Machine-learning estimates, not calculations

## film of HfSi(110) (Pnma) on W(100) (Pm-3n)
ML-r2SCAN+rVV10 results
work of separation (WoS): 4.71 J/m²

## film of Ra(110) (Im-3m) on NbAs2(20-1) (C2/m)
ML-r2SCAN+rVV10 results
work of separation (WoS): 1.81 J/m²

## P63/mmc Tm(10-11) on Fm-3m VN(100)
ML-r2SCAN+rVV10 results
work of separation (WoS): 2.91 J/m²

## P-3m1 TiTe2(0001) on Pm-3m NdCd(100)
ML-r2SCAN+rVV10 results
work of separation (WoS): 1.76 J/m²

## YTaO4(−111) (M′-fergusonite structure)–Pb(001) interface
ML-r2SCAN+rVV10 results
remark: this method failed a lab check: a work of adhesion's change between two substrates
interfacial cleavage energy: 0.37 J/m²

## Fm-3m NaBr(110) on Ia-3 Mg3P2(110)
ML-r2SCAN+rVV10 results
work of separation (WoS): 0.77 J/m²

## film of Ti2GaC(0001) (P63/mmc) on Ru(10-10) (P63/mmc)
ML-r2SCAN+rVV10 results
work of separation (WoS): 5.85 J/m²

## Pnma Ru4Si3(010) on Fm-3m Ag(111)
ML-r2SCAN+rVV10 results
work of separation (WoS): 2.49 J/m²

## film of Rb2PtCl6(111) (Fm-3m) on InSiTe3(0001) (P-31m)
ML-r2SCAN+rVV10 results
work of separation (WoS): 0.28 J/m²

## film of LuRh2(100) (Fd-3m) on Nb5N6(10-10) (P63/mcm)
ML-r2SCAN+rVV10 results
work of separation (WoS): 4.19 J/m²

## Pm-3m YbIn(100) on I4/mmm TiGa3(112)
ML-r2SCAN+rVV10 results
work of separation (WoS): 2.13 J/m²

## film of Mo3Ge(100) (Pm-3n) on Nd(0001) (P63/mmc)
ML-r2SCAN+rVV10 results
work of separation (WoS): 3.06 J/m²

## film of YSi2(11-20) (P6/mmm) on NbAs(001) (I41md)
ML-r2SCAN+rVV10 results
work of separation (WoS): 3.38 J/m²

## film of NdCd(110) (Pm-3m) on TaON(100) (P21/c)
ML-r2SCAN+rVV10 results
remark: this method failed a lab check: work of separation
work of separation (WoS): 1.77 J/m²

## film of CuAl(11-2) (C2/m) on WC(10-10) (P-6m2)
ML-r2SCAN+rVV10 results
work of separation (WoS): 3.12 J/m²

## film of ScAl3(111) (Pm-3m) on Pt2Si(100) (I4/mmm)
ML-r2SCAN+rVV10 results
work of separation (WoS): 3.16 J/m²

## film of ScAl3(110) (Pm-3m) on NbAu2(10-10) (P6/mmm)
ML-r2SCAN+rVV10 results
work of separation (WoS): 3.51 J/m²

## Fm-3m HfO2(111) on P63/mmc LaSeF(0001)
ML-r2SCAN+rVV10 results
work of separation (WoS): 1.29 J/m²

## P63/mmc Ti2GaN(0001) on P-3m1 Sm2O2S(0001)
ML-r2SCAN+rVV10 results
remark: this method failed a lab check: work of separation
work of separation (WoS): 2.74 J/m²

## film of Ag(111) (Fm-3m) on Lu(10-10) (P63/mmc)
ML-r2SCAN+rVV10 results
work of separation (WoS): 2.65 J/m²

## film of Pt(100) (Fm-3m) on Ta5B6(111) (Cmmm)
ML-r2SCAN+rVV10 results
work of separation (WoS): 5.08 J/m²

## R-3m SrSn2As2(0001) on P63/mmc TlInS2(0001)
ML-r2SCAN+rVV10 results
remark: this method failed a lab check: work of separation
work of separation (WoS): 0.31 J/m²

## film of ScGe(001) (Cmcm) on WN(10-10) (P-6m2)
ML-r2SCAN+rVV10 results
work of separation (WoS): 1.79 J/m²

## film of NaN3(01-12) (R-3m) on Ag2ZnSiO4(010) (Pc)
ML-r2SCAN+rVV10 results
work of separation (WoS): 0.82 J/m²

## Fe(110) on MoO2(100) (tugarinovite structure)
ML-r2SCAN+rVV10 results
remark: this method has passed no lab check, and failed one on pairs that react
interfacial cleavage energy: 2.62 J/m²

## film of CaAg(010) (Cmcm) on LiPb(10-11) (R-3m)
ML-r2SCAN+rVV10 results
work of separation (WoS): 1.23 J/m²

## film of YSi2(001) (I41/amd) on SnO(001) (P4/nmm)
ML-r2SCAN+rVV10 results
remark: this method failed a lab check: work of separation
work of separation (WoS): 0.93 J/m²

## film of CoAl(110) (Pm-3m) on Cs2Se3(110) (Cmc21)
ML-r2SCAN+rVV10 results
remark: this method failed a lab check: work of separation
work of separation (WoS): 0.99 J/m²

## film of Pd2Si(10-10) (P-62m) on ZnGeN2(100) (Pna21)
ML-r2SCAN+rVV10 results
remark: this method failed a lab check: work of separation
work of separation (WoS): 2.51 J/m²

## P63/mmc Dy(0001) on Pm-3n V3Si(111)
ML-r2SCAN+rVV10 results
work of separation (WoS): 3.3 J/m²

## film of MoP2(010) (Cmc21) on CsPbF3(100) (Pm-3m)
ML-r2SCAN+rVV10 results
remark: this method failed a lab check: work of separation
work of separation (WoS): 0.44 J/m²

## CaSnO3(001) (orthorhombic perovskite structure)–Pd(111) interface
ML-r2SCAN+rVV10 results
remark: this method failed a lab check: a work of adhesion's change between two substrates
interfacial cleavage energy: 1.56 J/m²